Estimates for ideal, clean interfaces

Formula & Theory & Remark & Result \\
\hline
film of K$_{3}$AuO(100) on CdP$_{2}$(010) & ML-r2SCAN+rVV10 & - & ideal work of separation (W$_{sep}$) 1.54 J m-2 \\
film of ScB$_{2}$(11-20) on SnO(001) & ML-r2SCAN+rVV10 & this method failed a lab check: work of separation & ideal work of separation (W$_{sep}$) 0.99 J m-2 \\
Hf(0001) on Nb2C(01−11) (anti-CdI2 structure) & ML-r2SCAN+rVV10 & this method has passed no lab check, and failed one on pairs that react & separation work 4.08 J m-2 \\
film of TiSi$_{2}$(010) (Fddd) on Zr$_{2}$N$_{2}$S(0001) & ML-r2SCAN+rVV10 & this method failed a lab check: work of separation & ideal work of separation (W$_{sep}$) 1.67 J m-2 \\